1. VGe$_{2}$/GaN(10$\bar{1}$0) interface: ML-r2SCAN with HSE06 band edges (remark: this method failed a lab check) E$_{c}$ − E$_{F}$ at the interface 0.7 eV
2. Mo$_{2}$C/N-terminated diamond(111) interface: ML-r2SCAN with HSE06 band edges (remark: this method failed a lab check) E$_{c}$ − E$_{F}$ at the interface 1.6 eV
3. ZrGa/Ga$_{2}$AsSb(110) interface: ML-r2SCAN with HSE06 band edges (remark: this method failed a lab check) E$_{c}$ − E$_{F}$ at the interface 0.0 eV
4. ZrIr$_{3}$/3C-SiC(100) interface: ML-r2SCAN with HSE06 band edges (remark: this method failed a lab check) E$_{c}$ − E$_{F}$ at the interface 0.6 eV
5. VNi$_{2}$Ga/Si(100) interface: ML-r2SCAN with HSE06 band edges (remark: this method failed a lab check) E$_{c}$ − E$_{F}$ at the interface 0.5 eV
6. Ni2B on InP(001): ML-r2SCAN with HSE06 band edges (remark: this method failed a lab check) E$_{c}$ − E$_{F}$ at the interface 0.4 eV
7. MoSi$_{2}$/Ge(110) interface: ML-r2SCAN with HSE06 band edges (remark: this method failed a lab check) E$_{c}$ − E$_{F}$ at the interface 0.6 eV
8. Ca3Au on diamond(111): ML-r2SCAN with HSE06 band edges (remark: this method failed a lab check) E$_{c}$ − E$_{F}$ at the interface 4.0 eV
9. LaPb$_{3}$/CdSe(000$\bar{1}$) interface: ML-r2SCAN with HSE06 band edges (remark: this method failed a lab check) E$_{c}$ − E$_{F}$ at the interface -0.3 eV
10. VRh$_{3}$/AlGaN$_{2}$(000$\bar{1}$) interface: ML-r2SCAN with HSE06 band edges (remark: this method failed a lab check) E$_{c}$ − E$_{F}$ at the interface 1.9 eV
11. Hf$_{4}$CuSi$_{4}$/4H-SiC(0001) interface: ML-r2SCAN with HSE06 band edges (remark: this method failed a lab check) E$_{c}$ − E$_{F}$ at the interface 1.0 eV
12. YAg on AlN(10-10): ML-r2SCAN with HSE06 band edges (remark: this method failed a lab check) E$_{c}$ − E$_{F}$ at the interface 2.5 eV
13. YGa$_{6}$/3C-SiC(110) interface: ML-r2SCAN with HSE06 band edges (remark: this method failed a lab check) E$_{c}$ − E$_{F}$ at the interface 0.7 eV
14. Gd/N-terminated diamond(111) interface: ML-r2SCAN with HSE06 band edges (remark: this method failed a lab check; 4f levels left out) E$_{c}$ − E$_{F}$ at the interface 2.4 eV
15. CoAl on O-terminated diamond(110): ML-r2SCAN with HSE06 band edges (remark: this method failed a lab check) E$_{c}$ − E$_{F}$ at the interface 3.6 eV
16. Nb$_{6}$C$_{5}$/ZnS(001) interface: ML-r2SCAN with HSE06 band edges (remark: this method failed a lab check) E$_{c}$ − E$_{F}$ at the interface 1.0 eV